Ni4P2O9 (space group P-3c1) / ML-r2SCAN+U and HSE06 / max. polar LO freq.: 1044 cm-1
AlMoO(AsO4)2 (space group P4/ncc) / ML-r2SCAN+U and HSE06 / max. polar LO freq.: 1076 cm-1
BaCaAs2 (space group P-62m) / ML-r2SCAN and r2SCAN+rVV10 / max. polar LO freq.: 229 cm-1
CaYCuSe2Ni (space group Cmcm) / ML-r2SCAN meta-GGA / max. polar LO freq.: 249 cm-1
Tl3SbCl6 (space group P21/c) / ML-r2SCAN and r2SCAN+rVV10 / max. polar LO freq.: 254 cm-1
BaAg2O2 (space group P-3m1) / ML-r2SCAN meta-GGA / max. polar LO freq.: 499 cm-1
Cr4CdGa3NiSe10 (space group P1) / ML-r2SCAN and r2SCAN+rVV10 / max. polar LO freq.: 294 cm-1
vacancy-ordered double perovskite rubidium hexabromotitanate(IV) / ML-r2SCAN and r2SCAN+rVV10 / max. polar LO freq.: 294 cm-1
CaHgCdF6 (space group P-6) / ML-r2SCAN and r2SCAN+rVV10 / max. polar LO freq.: 437 cm-1
CdP5 (space group Pna2_1) / ML-r2SCAN meta-GGA / max. polar LO freq.: 484 cm-1
SrMo2O6 (space group C2/m) / ML-r2SCAN+U and HSE06 / max. polar LO freq.: 799 cm-1
Cd2EuSbO6 (space group P2_1/c) / ML-r2SCAN and HSE06 / max. polar LO freq.: 675 cm-1
BaLi2S2 (space group I4_1/amd) / ML-r2SCAN and r2SCAN+rVV10 / max. polar LO freq.: 464 cm-1
SrBrCl (space group Pna2_1) / ML-r2SCAN+rVV10 and r2SCAN / max. polar LO freq.: 229 cm-1
Ni2Ag4Sb2SeS6 (space group P-1) / ML-r2SCAN and r2SCAN+rVV10 / max. polar LO freq.: 369 cm-1
BaCa2Te3 (space group P-3c1) / ML-r2SCAN and r2SCAN+rVV10 / max. polar LO freq.: 213 cm-1
AgGaV2O7 (space group P-1) / ML-r2SCAN+U and HSE06 / max. polar LO freq.: 1010 cm-1
PbTe2 (space group P31) / ML-r2SCAN meta-GGA / max. polar LO freq.: 148 cm-1
O8H8Br2CoN2Mo2 (space group C2/c) / ML-r2SCAN+rVV10 and HSE06 / max. polar LO freq.: 3632 cm-1
CaV3O7 (space group Pmmn) / ML-PBEsol+U / max. polar LO freq.: 1052 cm-1
SnGeO3 (space group P2_1/c) / ML-r2SCAN and r2SCAN+rVV10 / max. polar LO freq.: 848 cm-1
Li4Mg8Cu4Te9S3 (space group P6_3/mmc) / ML-r2SCAN meta-GGA / max. polar LO freq.: 389 cm-1
ZnCu2GeB4P12 (space group Pbcn) / ML-r2SCAN+rVV10 and r2SCAN / max. polar LO freq.: 773 cm-1
CuAuSe4 (space group P2_1/m) / ML-r2SCAN meta-GGA / max. polar LO freq.: 246 cm-1
dipotassium ditungstate (K2W2O7) (space group P-1) / ML-r2SCAN meta-GGA / max. polar LO freq.: 975 cm-1
AlSnF7 (space group P3_121) / ML-r2SCAN meta-GGA / max. polar LO freq.: 762 cm-1
Na4In3GaTe4S4 (space group Cc) / ML-r2SCAN and r2SCAN+rVV10 / max. polar LO freq.: 367 cm-1
C7TiO16 (space group P1) / ML-r2SCAN meta-GGA / max. polar LO freq.: 1825 cm-1
Ba3Ti4Pb2O15 (space group Pbam) / ML-r2SCAN meta-GGA / max. polar LO freq.: 797 cm-1
KHCl2 (space group R-3m) / ML-r2SCAN meta-GGA / max. polar LO freq.: 1369 cm-1
FeTa7O19 (space group P-6c2) / ML-r2SCAN meta-GGA / max. polar LO freq.: 940 cm-1
BaSr2VSn2O9 (space group P-3m1) / ML-r2SCAN+U and HSE06 / max. polar LO freq.: 779 cm-1